# Approximate values from a learned model for real and hypothetical materials

crystal, space group, system, functional, remark, result
ScPdGe3, I4mm, "neutral Sc vacancy, Sc-rich", ML-r2SCAN, -, energy of formation 2.37 eV
amorphous tungsten boron oxide (W0.77B0.23O2.655), -, -, ML-r2SCAN+rVV10, a learned potential made the glass, ρ 4.88 g cm⁻³
"amorphous silicon lanthanum titanium oxide (La/(Si+La+Ti) = 0.21, Ti/(Si+La+Ti) = 0.18)", -, -, ML-HSE06, a learned potential made the glass, predicted bandgap with tail states 4.83 eV
tetragonal Co3Pd5, "P4/mmm, no. 123", (110) surface, an ML model of the study of adsorption in HSE06 (starting from r2SCAN's structures), -, hybrid-DFT (HSE06) adsorption energy for *O 0.52 eV
"NiSb(10-11)/InP(111)A Schottky contact, fit 2", -, -, ML-r2SCAN+rVV10 with HSE06 band edges, this method failed a lab check, electron injection barrier 0.53 eV
triclinic Y12Si5Se28, "P1, no. 1", -, ML-r2SCAN, -, shear modulus G 25.6 GPa
amorphous As32Sn20Se48, -, -, ML-r2SCAN+D3, a learned potential made the glass, predicted bandgap without tail states 1.40 eV
Y3SiN2, P63/mmc, -, ML-r2SCAN, -, shear modulus G 85 GPa
In(101)/V-terminated VB2(0001) interface, -, -, ML-r2SCAN+rVV10, this method failed a lab check, work of interfacial separation per unit area 3.23 J m⁻²
Sr2Mg3S5, Pnnm, (110) surface, ML-r2SCAN, -, surface energy γ 0.66 J m⁻²
Bi2In2Se5, P-3m1, (0001) surface, ML-r2SCAN+rVV10, -, work function 5.07 eV
tetragonal LiSi16AuC18, "P42/mcm, no. 132", -, ML-r2SCAN, without LO-TO splitting, ω_max(Γ) 1019 cm-1
CaIr2In7, I4/mmm, -, ML-r2SCAN, -, shear modulus G 33.0 GPa
triclinic LaZn5Cr3Ni7Pt5, "P1, no. 1", -, ML-r2SCAN, -, ħω_p 1.79 eV
"junction between Ba0.5Sr0.5Zr0.25Ti0.75O3 and SrHfO3, pseudomorphic on BaSn0.25Ti0.75O3(001)", -, -, an ML model of a dielectric-dependent hybrid+SOC, this method failed a lab check, conduction band offset (second layer relative to the first layer) 2.29 eV
GaAl4P5, Cmc21, "(110) surface, from the bulk band edges", ML-HSE06, -, ionization energy 6.04 eV
hexagonal CsHgSb, "P63/mmc, no. 194", (10-12) surface, ML-r2SCAN+rVV10, -, work function 3.35 eV
PtSi contact on diamond(001), -, -, ML-r2SCAN, -, interface energy 3.87 J m⁻²
CoGa3 contact on α-Ga2O3(0001), -, -, ML-r2SCAN with HSE06 band edges, this method failed a lab check, electron injection barrier 1.04 eV
orthorhombic Ir6RhPt5, "Immm, no. 71", -, ML-r2SCAN, -, bulk modulus K 324 GPa
hexagonal BaCa3Al8, "P-62m, no. 189", -, ML-r2SCAN, -, predicted energy band gap 0.00 eV
orthorhombic MgAlSbTe, "Pmn21, no. 31", -, ML-r2SCAN+rVV10, -, CBM effective mass 0.39 m₀
cubic Mg3ZnO4, "Pm-3m, no. 221", -, ML-r2SCAN+U, -, CBM effective mass 0.32 m₀
ArKRbSb2Pb2, Pbca, -, ML-r2SCAN+rVV10, -, r2SCAN-BTE orientationally averaged lattice thermal conductivity at room temperature in the isotopically pure limit 0.36 W/m·K
cubic MgCd3S4, "P-43m, no. 215", -, ML-r2SCAN and r2SCAN+rVV10, -, static dielectric constant κ 8.1
rhombohedral Hf4N3, "R-3m, no. 166", (01-15) surface, ML-r2SCAN, -, work function 3.13 eV
Fe5Ni6Si, C2/m, -, ML-r2SCAN, -, shear modulus G 86 GPa
CaCuSb2, P4/nmm, "neutral Sb vacancy, Sb-rich", ML-r2SCAN+rVV10, -, energy of formation 0.81 eV
ThGaSi, P-4m2, (111) surface, ML-r2SCAN, -, work function 3.80 eV
triclinic Lu8Zr7Ni6, "P1, no. 1", -, ML-r2SCAN, -, shear modulus G 31.9 GPa
orthorhombic Ga4V2O11, "Pna21, no. 33", -, ML-r2SCAN, without LO-TO splitting, ω_max(Γ) 999 cm-1
V5Si3 contact on β-Ga2O3(100), -, -, ML-r2SCAN, -, interface energy 1.01 J m⁻²